A fitted model's guesses for real and hypothetical materials.

AlCl2F2 in Cmmm | ML-r2SCAN+U+rVV10 shifted to the HSE06 gap | refractive index at long wavelengths 1.66
K8Ba3SrHg4O24 in P-1 | ML-r2SCAN shifted to the HSE06 gap | refractive index at long wavelengths 1.88
nickel chromium vanadium oxide (Ni2CrV3O11) in P-1 | ML-r2SCAN+U shifted to the HSE06 gap | refractive index at long wavelengths 2.21
Yb3Al5O12 in Ia-3d | ML-r2SCAN shifted to the HSE06 gap | refractive index at long wavelengths 1.74
CuGeSc3Se7 in P6_3 | ML-r2SCAN shifted to the HSE06 gap | refractive index at long wavelengths 2.96
copper bismuth fluoride (CuBiF5) in C2/c | ML-r2SCAN shifted to the HSE06 gap | refractive index at long wavelengths 1.62
SrSbO2Br in Cmcm | ML-r2SCAN shifted to the HSE06 gap | refractive index at long wavelengths 2.01
barium sodium gallium arsenide (Ba6Na3GaAs6) in P-1 | ML-r2SCAN+rVV10 shifted to the HSE06 gap | refractive index at long wavelengths 2.88
CKBi in P3m1 | ML-r2SCAN+rVV10 shifted to the HSE06 gap | refractive index at long wavelengths 2.91
FrFe3PCl7F8 in Imm2 | ML-r2SCAN+U+rVV10 shifted to the HSE06 gap | refractive index at long wavelengths 1.69
Br2CsFr3I10Sn2 in P-4 | ML-r2SCAN+rVV10 shifted to the HSE06 gap | refractive index at long wavelengths 2.06
BaMgPSbSr in Cmc2_1 | ML-r2SCAN+rVV10 shifted to the HSE06 gap | refractive index at long wavelengths 2.84